Estimates from a network trained on simulations for known or invented materials.

Within an ML model of a dielectric-dependent hybrid + SOC, the interface of CaZr0.5Hf0.5O3 with SrZrO3 grown on SrTiO3(001) (remark: this method failed a lab check) is found to have a ΔE_c (SrZrO3 relative to CaZr0.5Hf0.5O3) of -0.60 eV.
the interface of CaSn0.5Ge0.5O3 with Sr0.5Pb0.5Sn0.5Ge0.5O3 grown on Na0.5Ag0.5SbO3(001) was studied in an ML model of a dielectric-dependent hybrid + SOC (remark: this method failed a lab check), where its ΔE_c (Sr0.5Pb0.5Sn0.5Ge0.5O3 relative to CaSn0.5Ge0.5O3) equals -0.98 eV.
the interface of β-In0.25Ga1.75O3 with β-Al0.75In0.5Ga0.75O3 grown on β-Al0.25Ga1.75O3(001) was studied in an ML model of a dielectric-dependent hybrid + SOC (remark: this method failed a lab check), where its ΔE_c (β-Al0.75In0.5Ga0.75O3 relative to β-In0.25Ga1.75O3) equals 0.20 eV.
Within an ML model of a dielectric-dependent hybrid + SOC, β-AlIn0.5Ga0.5O3/β-AlGaO3 on β-Al0.5Ga1.5O3(001) (remark: this method failed a lab check) is found to have a ΔE_c (β-AlGaO3 relative to β-AlIn0.5Ga0.5O3) of 0.85 eV.
the interface of BaSnO3 with Ba0.5Sr0.5Hf0.25Sn0.75O3 grown on PrScO3(001) was studied in an ML model of a dielectric-dependent hybrid + SOC (remark: this method failed a lab check), where its ΔE_c (Ba0.5Sr0.5Hf0.25Sn0.75O3 relative to BaSnO3) equals 1.63 eV.
the interface of β-Al1.25In0.5Ga0.25O3 with β-Al0.25In0.25Ga1.5O3 grown on β-AlGaO3(010) was studied in an ML model of a dielectric-dependent hybrid + SOC (remark: this method failed a lab check), where its ΔE_c (β-Al0.25In0.25Ga1.5O3 relative to β-Al1.25In0.5Ga0.25O3) equals -0.38 eV.
the interface of PbTiO3 with LaSc0.25Lu0.75O3 grown on PbZr0.25Hf0.75O3(001) was studied in an ML model of a dielectric-dependent hybrid + SOC (remark: this method failed a lab check), where its ΔE_c (LaSc0.25Lu0.75O3 relative to PbTiO3) equals 3.44 eV.
Within an ML model of a dielectric-dependent hybrid + SOC, the interface of PbSnO3 with KTaO3 grown on PrScO3(001) (remark: this method failed a lab check) is found to have a ΔE_c (KTaO3 relative to PbSnO3) of 0.05 eV.